Every entry in this file is a machine-learned estimate of what the listed functional would return, not a calculated or measured result. Some random noise has been added.

Based on ML-estimated HSE06 hybrid DFT, the interstitial-to-cluster binding energy for a dopant-vacancy complex of composition Ga2V in diamond-cubic germanium (Fd-3m) after capturing the platinum interstitial (remark: all defects neutral) is estimated at about 4.0 eV.
For the interfacial dopant segregation energy for boron on the Si sublattice at the interface of HfOs on Si(110) (remark: an idealized interface), the ML-estimated r2SCAN meta-GGA value is about -0.8 eV.
System: As on Si's site next to interstitial W in diamond cubic Si (Fd-3m); functional: ML-estimated HSE06 hybrid DFT; binding energy (positive if they attract) (between neutral defects): about 0.3 eV.
At the ML-estimated HSE06 hybrid DFT level, the E_bind (neutral defects, positive means attraction) for Si on Be's site next to interstitial Cl in wurtzite BeO (P63mc) is 5.4 eV.
For Fe(110) bonded to NiGe(210) with 12.0 fluorine atoms per square nanometre in between (remark: this method has passed no lab check, and failed one on pairs that react), we find the ML-estimated r2SCAN+rVV10 separation energy per unit area (after relaxation, impurity kept on the side that minimizes the energy) to be about 0.76 J/m2.
If ML-estimated HSE06 hybrid DFT is used for a defect pair of Nb at the Mg position and S at the O position (NbMg–SO) in magnesium oxide, the resulting pair binding energy for neutral defects (isolated defects minus complex) is about 0.5 eV.
Based on ML-estimated HSE06 hybrid DFT, the interstitial-to-cluster binding energy for the vacancy-centred Bi4V cluster in diamond cubic silicon (Fd3̄m) with an extra fluorine atom between lattice sites attached (remark: all defects neutral) is estimated at about 0.6 eV.
Estimated relaxed work of separation (cost per unit area of detaching the film, with the impurity on the more favourable face) for N-terminated tungsten carbide-type TaN(10-12) covered first with boron at a coverage of 2.33 ML and then with Bi(0001) (remark: this method has passed no lab check, and failed one on pairs that react) (ML-estimated r2SCAN+rVV10): 0.60 J/m2.
With ML-estimated r2SCAN meta-GGA, the work of separation (relaxed, with the impurity staying on whichever surface gives the lower energy) for the Sb(0001)/TaSi2(10-11) interface with 12.2 hydrogen atoms per square nanometre (remark: not checked against measurements) is 0.29 J/m2.
The ML-estimated r2SCAN meta-GGA result for the segregation energy of phosphorus at a site normally held by Si at the interface of Si(110) with an overlayer of VGe2 (remark: an idealized interface) is -1.3 eV.
We report the ML-estimated r2SCAN meta-GGA segregation energy per dopant atom for tin on a host lattice site at the interface between Cd and Si(111) (remark: an idealized interface) as about -0.8 eV.
The short answer is that the ML-estimated r2SCAN+rVV10 relaxed interfacial work of separation for the V(110)/NiSi2(110) interface after the addition of carbon at a dose of 4.9e14 cm^-2 (remark: this method has passed no lab check, and failed one on pairs that react) is 3.5 J/m2.
The value we adopt for the ML-estimated r2SCAN meta-GGA work of separation (relaxed separated slabs minus the joined interface, per unit area, with the impurity on its preferred side) of the CuAu(101)/MoO2(-101) interface with aluminum at 0.56 monolayer coverage (remark: not checked against measurements) is about 1.80 J/m2.
We consider substitutional nitrogen on the Si site at an interface site in the C49-TiSi2 (C49)/SiGe(001) stack (remark: an idealized interface), for which the ML-estimated r2SCAN meta-GGA best-site segregation energy is -3.7 eV.
The table lists the ML-estimated r2SCAN meta-GGA bulk-to-interface segregation energy for an interface between C49-TiSi2 and SiGe(001) containing an extra hydrogen atom between lattice sites (remark: an idealized interface) as -1.3 eV.
